Surrogate-model predictions for known or invented materials (not calculations):

Os(0001)/molybdenum disilicide-structured MoSi2(110) was studied in ML-r2SCAN+rVV10 (remark: this method failed a lab check), where its work of interfacial separation per unit area equals 5.1 J m-2.
Within ML-r2SCAN+rVV10, Nb(110) on Ti-ended CaTiO3(010) (orthorhombic perovskite structure) (remark: this method failed a lab check) is found to have a work of interfacial separation per unit area of 2.4 J m-2.
Within ML-r2SCAN+rVV10, Cd(0001)/rock salt-structured NbN(110) (remark: this method failed a lab check) is found to have a work of interfacial separation per unit area of 1.8 J m-2.
Tl(0001)/BN(110) (zinc blende type) was studied in ML-r2SCAN+rVV10 (remark: this method failed a lab check), where its work of interfacial separation per unit area equals 0.4 J m-2.
Nb(110)/ζ-Fe2N-structured W2C(101) was studied in ML-r2SCAN+rVV10 (remark: this method failed a lab check), where its work of interfacial separation per unit area equals 4.8 J m-2.
CuAu(101)/rhombohedral perovskite-structured LaAlO3(10−10) was studied in ML-r2SCAN+rVV10 (remark: this method failed a lab check), where its work of interfacial separation per unit area equals 0.9 J m-2.
Within ML-r2SCAN+rVV10, Ag(111)/SiO2(001) (α-cristobalite type) (remark: this method failed a lab check) is found to have a work of interfacial separation per unit area of 1.3 J m-2.
Within ML-r2SCAN+rVV10, La(111)/C-terminated ζ-Fe2N-structured W2C(110) (remark: this method failed a lab check) is found to have a work of interfacial separation per unit area of 3.3 J m-2.
Within ML-r2SCAN+rVV10, Pb(001) on ScPO4(100) (zircon structure) (remark: this method failed a lab check) is found to have a work of interfacial separation per unit area of 0.3 J m-2.
Within ML-r2SCAN+rVV10, La(111)/B-terminated aluminium diboride-structured TaB2(0001) (remark: this method failed a lab check) is found to have a work of interfacial separation per unit area of 3.9 J m-2.
Fe(110)/rhombohedral oxyfluoride-structured YOF(0001) was studied in ML-r2SCAN+rVV10 (remark: this method failed a lab check), where its work of interfacial separation per unit area equals 0.6 J m-2.
CuZn(110) on Ti-ended Ti5Si3(10−11) (Mn5Si3 structure) was studied in ML-r2SCAN+rVV10 (remark: this method failed a lab check), where its work of interfacial separation per unit area equals 3.1 J m-2.
Cu3Au(111)/lithiophosphate-structured Li3PO4(010) was studied in ML-r2SCAN+rVV10 (remark: this method failed a lab check), where its work of interfacial separation per unit area equals 0.6 J m-2.
Within ML-r2SCAN+rVV10, Hf(0001)/C-terminated tungsten carbide-structured WC(0001) (remark: this method failed a lab check) is found to have a work of interfacial separation per unit area of 6.6 J m-2.
Within ML-r2SCAN+rVV10, Ba(110)/β-YF3-structured YF3(001) (remark: this method failed a lab check) is found to have a work of interfacial separation per unit area of 0.8 J m-2.
Within ML-r2SCAN+rVV10, Sn(100)/Pd-terminated delafossite-structured PdCoO2(0001) (remark: this method failed a lab check) is found to have a work of interfacial separation per unit area of 3.6 J m-2.
Within ML-r2SCAN+rVV10, Ru(0001)/B-terminated CuAl2-structured Ta2B(001) (remark: this method failed a lab check) is found to have a work of interfacial separation per unit area of 5.5 J m-2.
Within ML-r2SCAN+rVV10, Zn(0001) on B-ended HfB2(0001) (aluminium diboride structure) (remark: this method failed a lab check) is found to have a work of interfacial separation per unit area of 2.4 J m-2.
Al3Sc(111)/baryte-structured BaSO4(001) was studied in ML-r2SCAN+rVV10 (remark: this method failed a lab check), where its work of interfacial separation per unit area equals 0.5 J m-2.
V(110)/β-NaFeO2-structured LiGaO2(100) was studied in ML-r2SCAN+rVV10 (remark: this method failed a lab check), where its work of interfacial separation per unit area equals 3.0 J m-2.
Pt(001)/Mo-terminated CuAl2-structured Mo2B(001) was studied in ML-r2SCAN+rVV10 (remark: this method failed a lab check), where its work of interfacial separation per unit area equals 5.9 J m-2.
Within ML-r2SCAN+rVV10, Zr(0001)/TaN(11−20) (ε-TaN type) (remark: this method failed a lab check) is found to have a work of interfacial separation per unit area of 4.0 J m-2.
Within ML-r2SCAN+rVV10, K(110)/trigonal boria-structured B2O3(01−11) (remark: this method failed a lab check) is found to have a work of interfacial separation per unit area of 0.3 J m-2.
Within ML-r2SCAN+rVV10, Sn(100) on LiYF4(112) (scheelite structure) (remark: this method failed a lab check) is found to have a work of interfacial separation per unit area of 0.3 J m-2.